# Machine-learning estimates for materials that may not exist (not first-principles results)

With ML-DFT-r2SCAN, we obtain for ZrNiRhSnAs (P4/nmm) an elastic modulus c66 of 73.4 GPa.
With ML-DFT-r2SCAN, we obtain for SrPd2ZnP (I4mm) an elastic modulus c66 of 22.1 GPa.
With ML-DFT-r2SCAN, we obtain for TiMnAl5VSi2B12 (P2/m) an elastic modulus c66 of 165.2 GPa.
Calculations on V6HgCr (Cmmm) with ML-DFT-r2SCAN yield an elastic modulus c66 of 51.6 GPa.
Calculations on ZrTi2Bi (Cmcm) with ML-DFT-r2SCAN yield an elastic modulus c66 of 35.7 GPa.
With ML-r2SCAN+rVV10, we obtain for C4H14Y2O6P2Mn2 (P21/c) an elastic modulus c66 of 17.9 GPa.
Calculations on Hf2ZrNi4Sb4 (I-42m) with ML-DFT-r2SCAN yield an elastic modulus c66 of 70.1 GPa.
Calculations on La6ZnIn5 (Cmmm) with ML-DFT-r2SCAN yield an elastic modulus c66 of 5.7 GPa.
Calculations on MgBi2Cl8 (C2/c) with ML-r2SCAN+rVV10 yield an elastic modulus c66 of 9.0 GPa.
Calculations on CuFe3Ga4 (P4/mmm) with ML-DFT-r2SCAN yield an elastic modulus c66 of 77.8 GPa.
With ML-DFT-r2SCAN, we obtain for Sr2Fe2Se (C2/m) an elastic modulus c66 of 23.2 GPa.
Calculations on ZnGaGe2MoO7 (P1) with ML-DFT-r2SCAN yield an elastic modulus c66 of 42.6 GPa.
Calculations on Sc5Pt (C2/m) with ML-DFT-r2SCAN yield an elastic modulus c66 of 45.3 GPa.
With ML-DFT-r2SCAN, we obtain for Sc3Ti3N5 (Cm) an elastic modulus c66 of 149.6 GPa.
Calculations on Eu2Sb2Al (C2/c) with ML-DFT-r2SCAN yield an elastic modulus c66 of 24.0 GPa.
With ML-DFT-r2SCAN, we obtain for W3Al2Ge4 (C2) an elastic modulus c66 of 136.9 GPa.
Calculations on Ag3AuGe3 (C2/m) with ML-DFT-r2SCAN yield an elastic modulus c66 of 20.6 GPa.
With ML-DFT-r2SCAN, we obtain for Sr2PdAu3Ga4 (P-4m2) an elastic modulus c66 of 13.8 GPa.
With ML-DFT-r2SCAN, we obtain for Y2IrAg3Ga4 (Cm) an elastic modulus c66 of 39.2 GPa.
With ML-DFT-r2SCAN, we obtain for ZnP3O9 (Cc) an elastic modulus c66 of 32.0 GPa.
With ML-DFT-r2SCAN, we obtain for BaGa2Se4 (Cc) an elastic modulus c66 of 15.1 GPa.
Calculations on C28H24FeN18 (P-1) with ML-r2SCAN+rVV10 yield an elastic modulus c66 of 7.3 GPa.
Calculations on Ti5Ni4Ir (P4/mmm) with ML-DFT-r2SCAN yield an elastic modulus c66 of 54.1 GPa.
With ML-r2SCAN+rVV10, we obtain for C8H8Fe4O2S (P21/c) an elastic modulus c66 of 18.5 GPa.
With ML-DFT-r2SCAN, we obtain for LiMgSbO4 (Imma) an elastic modulus c66 of 48.0 GPa.
Calculations on La2Fe2Ru (Immm) with ML-DFT-r2SCAN yield an elastic modulus c66 of 26.1 GPa.
With ML-DFT-r2SCAN, we obtain for Ru2Ni2SiC (Immm) an elastic modulus c66 of 108.1 GPa.
With ML-DFT-r2SCAN, we obtain for Ti4VB6 (Cmmm) an elastic modulus c66 of 214.4 GPa.
Calculations on Ba2Mn4In5N3 (Cm) with ML-DFT-r2SCAN yield an elastic modulus c66 of 34.3 GPa.
With ML-DFT-r2SCAN, we obtain for Tm4Ni13C4 (Cmmm) an elastic modulus c66 of 68.4 GPa.
With ML-r2SCAN+U, we obtain for ZnRuGeO4 (P4122) an elastic modulus c66 of 62.6 GPa.
Calculations on Li2MgSi3S3O5 (Pnma) with ML-DFT-r2SCAN yield an elastic modulus c66 of 25.9 GPa.